Hg8Ca23OsTe32 (space group P222) / ML-r2SCAN+rVV10 / bulk elastic modulus 38 GPa
P42/mnm TiO2(101)/Pnma LaFeO3(110) stack / ML-r2SCAN+rVV10 with HSE06 band edges / band offset VBM(TiO2) − VBM(LaFeO3) -0.1 eV
amorphous As31Ga12Si12S45 / ML-r2SCAN+D3 (remark: a learned potential made the glass) / energy of formation -0.3 eV/atom
SiGe2OF8 (space group P-1) / ML-r2SCAN+rVV10 / electron band mass 1.3 m_e
Na3CuGd4O8 (space group P1) / ML-DFT-HSE06 / predicted energy band gap 3.9 eV
SnCo2S4 (space group Fddd), substitutional Ni impurity at the Co site, at the defect's most favorable μ limit / ML-r2SCAN+rVV10 with HSE06 band edges (remark: further charges may be stable) / formation energy for E_F in the middle of the band gap 0.3 eV
CoNi3Be5 (space group Cmmm), (150) surface plane / ML-DFT-r2SCAN / work function 4.7 eV
junction between InAs and InAlAs (37.5% In) on InP(001) / ML-HSE06 + SOC (remark: this method failed a lab check) / band offset CBM(In0.375Al0.625As) − CBM(InAs) 0.9 eV
Na2LuGaTe4 (space group C2), (110) surface / ML-r2SCAN+rVV10 / γ_surf 0.4 J m-2
Ti (titanium) (space group P63/mmc), dilute S solute / ML-DFT-r2SCAN / heat of solution ΔH_sol from the pure element -1.3 eV
SrMnAuP (space group P4/nmm), (001) surface / ML-RPBE / adsorption energy of CO calculated with the RPBE functional -0.6 eV
GaSb(110)–Au3Cu interface / ML-r2SCAN with HSE06 band edges (remark: this method failed a lab check) / Schottky barrier height for electrons 0.4 eV
InP(100)–Ir2P interface / ML-DFT-r2SCAN / specific interface energy γ_i 0.8 J m-2
Mg6ZnSi2 (space group P-3m1), (01-11) surface plane / ML-DFT-r2SCAN / work function 3.6 eV
Al4AgSnSb2Te3As3 (space group C2/c) / ML-r2SCAN+rVV10 / electron band mass 0.3 m_e
non-crystalline Al22.9B16.3Si1.6O53.2N5.9 / ML-r2SCAN+rVV10 (remark: a learned potential made the glass) / density (d) 2.7 g/cm³
R-3m RbYS2(10-14)/P42/mnm TiO2(100) stack / ML-r2SCAN+rVV10 with HSE06 band edges / band offset VBM(RbYS2) − VBM(TiO2) 2.0 eV
C34H35Ti3O2 (space group P1) / ML-r2SCAN+rVV10 / m_h* 19 m_e
non-crystalline Al29.8La5.5Hf3.9O60.8 / ML-r2SCAN+rVV10 (remark: a learned potential made the glass) / formation energy E_f -3.4 eV/atom
Au(111) on SnO(001) (litharge structure) / ML-r2SCAN+rVV10 with HSE06 band edges / Schottky barrier height for electrons -0.3 eV
monoclinic calcium gallate, substitutional Li impurity at the Ca site / ML-DD-RSH-CAM (remark: further charges may be stable) / (-/0) level relative to the valence band maximum 2.6 eV
NiAgPd3Pt (space group Cmmm) / ML-DFT-r2SCAN / bulk elastic modulus 177 GPa
Zr4BSe3 (space group Cmmm) / ML-DFT-r2SCAN / elastic shear modulus 72 GPa
Bi2OSe2 (space group P4/nmm), (100) surface, from the bulk band edges / ML-r2SCAN+rVV10 / valence band maximum below the vacuum level 5.1 eV
NiPd6Zn (space group P4/mmm) / ML-DFT-r2SCAN / elastic shear modulus 48 GPa
Fm-3m Na2O(110) on P21/c La2Si2O7(011) / ML-r2SCAN+rVV10 with HSE06 band edges / band offset VBM(Na2O) − VBM(La2Si2O7) 1.3 eV
AlGa4Sb3S12 (space group Iba2) / ML-r2SCAN+rVV10 / electron band mass 1.1 m_e
LiZnSiPN4 (space group I-4), (100) surface plane, from the bulk band edges / ML-DFT-HSE06 / valence band maximum below the vacuum level 7.2 eV
Gd3Si5 on c-BN(001) / ML-r2SCAN with HSE06 band edges (remark: this method failed a lab check; 4f levels left out) / Schottky barrier height for electrons 3.4 eV
ordered GaSb0.5P0.5 (space group I-42d) / ML-r2SCAN and r2SCAN+rVV10 / optical dielectric constant 12
SrThP2 (space group I41/amd), (100) surface plane / ML-r2SCAN+rVV10 / valence band maximum below the vacuum level 3.9 eV
H-terminated diamond(100)–NbPt2 interface / ML-r2SCAN with HSE06 band edges (remark: this method failed a lab check) / Schottky barrier height for electrons 4.9 eV